Estimates for ideal, clean interfaces

{"formula": "I4_1/a CaWO4(112)/P-3m1 ZrSe2(0001) junction", "xc": "ML-r2SCAN+rVV10", "separation work [J/m²]": 0.29}
{"formula": "P6_3/mmc MoS2(0001)/R-3m KDyS2(0001) junction", "xc": "ML-r2SCAN+rVV10", "separation work [J/m²]": 0.24}
{"formula": "P-4m2 CdZnTe2(100) [zincblende (110)]/F-43m InAs(100) junction", "xc": "ML-r2SCAN+rVV10", "separation work [J/m²]": 0.72}
{"formula": "I4/mcm V5Si3(100)/Cmcm YSi(111) junction", "xc": "ML-r2SCAN+rVV10", "separation work [J/m²]": 3.09}
{"formula": "R-3 Mo3Te4(10-11)/Pm-3n V3Sb(100) junction", "xc": "ML-r2SCAN+rVV10", "separation work [J/m²]": 2.23}
{"formula": "interface between Pt(001) and CdF2(111)", "xc": "ML-r2SCAN+rVV10", "remark": "this method failed a lab check: a work of adhesion's change between two substrates", "ideal work of separation (W_sep) [J/m²]": 0.73}
{"formula": "interface between Rh(001) and N-terminated Ti3AlN(111)", "xc": "ML-r2SCAN+rVV10", "remark": "this method has passed no lab check, and failed one on pairs that react", "ideal work of separation (W_sep) [J/m²]": 4.65}
{"formula": "P4_12_12 TeO2(100)/R-3m LaCuO2(01-12) junction", "xc": "ML-r2SCAN+rVV10", "separation work [J/m²]": 0.64}
{"formula": "Os(0001) on MoSi2(110) (molybdenum disilicide structure)", "xc": "ML-r2SCAN+rVV10", "remark": "this method has passed no lab check, and failed one on pairs that react", "ideal work of separation (W_sep) [J/m²]": 4.76}
{"formula": "Fm-3m ScSb(100)/Fm-3m Pb(111) junction", "xc": "ML-r2SCAN+rVV10", "separation work [J/m²]": 0.81}
{"formula": "P4_2/mnm MgF2(110)/P3_121 BaZnO2(10-10) junction", "xc": "ML-r2SCAN+rVV10", "separation work [J/m²]": 1.41}
{"formula": "P6_3/mmc Mg(0001)/Fm-3m Au(110) junction", "xc": "ML-r2SCAN+rVV10", "separation work [J/m²]": 2.58}
{"formula": "Pnma SrZrO3(010)/R-3m NaYS2(10-14) junction", "xc": "ML-r2SCAN+rVV10", "separation work [J/m²]": 1.76}
{"formula": "I4/mcm Hf2Ge(101)/P-62m SrAs(10-10) junction", "xc": "ML-r2SCAN+rVV10", "remark": "this method failed a lab check: work of separation", "separation work [J/m²]": 1.66}
{"formula": "P4/mmm FePt(101)/P4/nmm Ta2Se(001) junction", "xc": "ML-r2SCAN+rVV10", "separation work [J/m²]": 1.18}
{"formula": "P-62m TaN(10-10)/Fm-3m ThGe(100) junction", "xc": "ML-r2SCAN+rVV10", "separation work [J/m²]": 3.06}